Learned estimates of DFT results for known or invented materials

[ML-r2SCAN+rVV10] amorphous germanium-silicon-sulfur (8 at.% Ge, 55 at.% Si and 37 at.% S) (remark: a learned potential made the glass): elastic modulus = 52 GPa
[ML-r2SCAN+rVV10 with HSE06 band edges] ScB2 (11-20)/AlGaN2 (010) [wurtzite (10-10)], coincidence cell 4 (remark: this method failed a lab check): φBn = 1.5 eV
[ML-HSE06] K8La8Tl16GeSe3S25 (P21/c): electronic contribution to the dielectric constant = 6.1
[ML-r2SCAN with HSE06 band edges] Zr2GeO6 (P-1), substitutional Cl impurity at the O site, under the most favorable growth conditions for the defect (remark: further charges may be stable): formation energy (EF = Eg/2) = 1.5 eV
[ML-r2SCAN] Y2Zr2BiP (I4mm): free-carrier plasma frequency = 3.1 eV
[ML-r2SCAN] Hf2FePdSb2 (I-42d) (remark: without LO-TO splitting): highest Γ-point phonon frequency = 257 cm-1
[ML-r2SCAN with HSE06's shift] amorphous GeSb (remark: a learned potential made the glass; this method failed a lab check): estimated Tauc gap = 0.3 eV
[ML-r2SCAN] ZrTiRu2O2 (P-4m2): formation enthalpy = -1.9 eV/atom